Compound & Symmetry & Theory & Modulus of rigidity (G) [GPa] \\
\hline
rhombohedral C$_{3}$IrSe & #166 & ML-r2SCAN+rVV10 & 52 \\